Estimated by a model fitted to DFT

ML-predicted r2SCAN+rVV10 run on cubic Ge (110) on top of orthorhombic SrSnO₃ (001) finished: work of separation per unit area = 1.7 J/m^2
ML-predicted r2SCAN+rVV10 run on cubic LaPt₂ (111) on top of tetragonal NbTe₄ (111) finished: work of separation per unit area = 2.47 J/m^2
ML-predicted r2SCAN+rVV10 run on hexagonal Mo₂GaC (101̄0) on top of chalcopyrite AgInTe₂ (110) (remark: this method failed a lab check: work of separation) finished: work of separation per unit area = 1.02 J/m^2
ML-predicted r2SCAN+rVV10 run on cubic LaRh₂ (111) on top of hexagonal Mg (0001) finished: work of separation per unit area = 2.03 J/m^2
ML-predicted r2SCAN+rVV10 run on cubic CoGa (110) on top of hexagonal LaBr₃ (112̄0) (remark: this method failed a lab check: work of separation) finished: work of separation per unit area = 0.32 J/m^2
ML-predicted r2SCAN+rVV10 run on Pnma Co2Si(101) on Pm-3m LuPd(100) finished: work of separation per unit area = 4.19 J/m^2
ML-predicted r2SCAN+rVV10 run on hexagonal Ta₄AlC₃ (0001) on top of D019 Ti₃Al (0001) finished: work of separation per unit area = 4.67 J/m^2
ML-predicted r2SCAN+rVV10 run on hexagonal NbN (101̄1) on top of orthorhombic BiInO₃ (100) (remark: this method failed a lab check: work of separation) finished: work of separation per unit area = 3.06 J/m^2
ML-predicted r2SCAN+rVV10 run on P4/mmm NbIr(101) on R-3m KNdS2(10-14) (remark: this method failed a lab check: work of separation) finished: work of separation per unit area = 1.33 J/m^2
ML-predicted r2SCAN+rVV10 run on orthorhombic Ru₂Si (100) on top of cubic Ir (100) finished: work of separation per unit area = 5.68 J/m^2
ML-predicted r2SCAN+rVV10 run on R-3m ScAlCO(01-12) on P42/mnm FeF2(001) finished: work of separation per unit area = 1.8 J/m^2
ML-predicted r2SCAN+rVV10 run on rhombohedral InF₃ (101̄4) on top of M-LiTa₃O₈ (110) finished: work of separation per unit area = 1.1 J/m^2
ML-predicted r2SCAN+rVV10 run on tetragonal Co₂B (101) on top of hexagonal Ru (0001) finished: work of separation per unit area = 4.9 J/m^2
ML-predicted r2SCAN+rVV10 run on cubic LiBr (100) on top of SiO₂ (001) [P4₁2₁2] finished: work of separation per unit area = 1.07 J/m^2
ML-predicted r2SCAN+rVV10 run on hexagonal Pt₂Ge (101̄1) on top of B1 NaH (100) (remark: this method failed a lab check: work of separation) finished: work of separation per unit area = 1.61 J/m^2
ML-predicted r2SCAN+rVV10 run on CsCl-type VTc (100) on top of rhombohedral TlSbTe₂ (112̄0) (remark: this method failed a lab check: work of separation) finished: work of separation per unit area = 2.55 J/m^2
ML-predicted r2SCAN+rVV10 run on antifluorite Ir₂P (100) on top of cubic Cu₃Au (110) finished: work of separation per unit area = 3.7 J/m^2
ML-predicted r2SCAN+rVV10 run on cubic CoAl (110) on top of orthorhombic CsCuO (100) (remark: this method failed a lab check: work of separation) finished: work of separation per unit area = 0.91 J/m^2
ML-predicted r2SCAN+rVV10 run on tetragonal NbRu (101) on top of tetragonal Mo₃B₂ (201) finished: work of separation per unit area = 5.05 J/m^2
ML-predicted r2SCAN+rVV10 run on Pt(111) on VC(001) (rock salt structure) (remark: this method has passed no lab check, and failed one on pairs that react) finished: interface separation energy = 3.09 J/m^2
ML-predicted r2SCAN+rVV10 run on hexagonal TaB₂ (101̄1) on top of rhombohedral Bi (011̄2) finished: work of separation per unit area = 1.3 J/m^2
ML-predicted r2SCAN+rVV10 run on F-43m CdSe(100) on I4/mcm TlInSe2(211) finished: work of separation per unit area = 0.54 J/m^2
ML-predicted r2SCAN+rVV10 run on rhombohedral BaSnF₆ (011̄2) on top of orthorhombic Ca₂Si (001) finished: work of separation per unit area = 1.4 J/m^2
ML-predicted r2SCAN+rVV10 run on I4/mcm V5Si3(101) on P63/mmc Zn(10-10) finished: work of separation per unit area = 2.9 J/m^2